Estimates, from a fitted model

# ML-estimated index of refraction
LaCrO2.4N0.6 (space group Pnma, #62): 2.54
Zn(SeH3)2O2: 1.79
NaBGe3O8: 1.70
BiI0.41Br0.59O (space group P4/nmm, #129): 2.62
Bi3IO4 (space group Pnna, #52): 2.52
Pb7S3O17: 1.99
EuCdH5NCl4: 1.71
H4WSO4: 1.84
Ca3P6N8O6: 1.88
Tb2GeO5: 1.89
CsInTiO4: 1.82
TeH1.88F0.12: 2.22
Mn0.98Fe0.0041Cr0.0059Sn0.97Sc0.04B2O6: 1.84
Li2BH4Br0.08Cl0.92O4: 1.52
Nb3BrO7: 2.25
Rb0.08K1.92TeO4 (space group Fddd): 1.62
BaTi(SiSe3)3: 2.72
Cl0.05O0.95: 1.56
Al0.06Ga0.94As: 3.38
Tl2Fe2(SeO4)3: 1.99
HTiPO5: 1.90
KBe2FeO3F2: 1.64
BaIr(SmO3)2: 2.07
Na2BaS2O8: 1.58